Estimated by a model fitted to DFT

Q: What does estimated r2SCAN+rVV10 give for a film of Ag(100) on ScAl3(110)?
A: The separation work is 2.3 J/m².

Task: estimate the estimated r2SCAN+rVV10 result for I4/mmm Gd2BiO2(101) on R-3m LiPb(10-11).
Answer: separation work 1.1 J/m²

Task: estimate the estimated r2SCAN+rVV10 result for Os(0001) on KCl(001) (rock salt structure) (remark: this method failed a lab check: a work of adhesion's change between two substrates).
Answer: ideal work of separation (W_sep) 0.4 J/m²

Task: estimate the estimated r2SCAN+rVV10 result for a film of SiTe2(0001) on Cu(100).
Answer: separation work 1.6 J/m²

Q: What does estimated r2SCAN+rVV10 give for a film of AlN(10-10) on Bi2MgO6(100)?
A: The separation work is 2.8 J/m².

Q: What does estimated r2SCAN+rVV10 give for a film of Rb2S(110) on PbTe(100)?
A: The separation work is 0.6 J/m².

Task: estimate the estimated r2SCAN+rVV10 result for a film of Nd2O2Te(103) on ZnSe2(110).
Answer: separation work 0.9 J/m²

Task: estimate the estimated r2SCAN+rVV10 result for P-3m1 MgBr2(0001) on R-3m TlBiTe2(0001).
Answer: separation work 0.2 J/m²